Surrogate-model predictions for materials that may not exist.

1. tetragonal Tl4ZrS4 [P-42_1c]: ML-r2SCAN and r2SCAN+rVV10 static relative permittivity 20.6
2. monoclinic Ba3Sr3Th6WO21 [C2/m]: ML-r2SCANh static relative permittivity 23.8
3. cubic Be4MoO7 [F-43m]: ML-r2SCANh static relative permittivity 11.3
4. monoclinic Bi2Mo3O10(TeO3)2 [C2/c]: ML-r2SCAN static relative permittivity 28.4